# Surrogate-model predictions for known or invented materials (not first-principles results)

Cu2O(PO4) (I41/amd), (103)-oriented surface / ML-r²SCAN / surface energy 0.73 J/m2
Cr(110) on SrSnO3(001) (orthorhombic perovskite structure) / ML-r2SCAN+rVV10 with HSE06 band edges / electron barrier -0.25 eV
CaSi electrode on a-SiO2 / ML-r²SCAN (remark: a learned potential made the glass; this method failed a lab check) / effective work function 3.01 eV
In0.3125Al0.25Ga0.4375As/AlSb on Zn0.8125Mg0.1875Se(001) / ML-HSE06 + SOC (remark: this method failed a lab check) / hole barrier from the first layer into the second -0.75 eV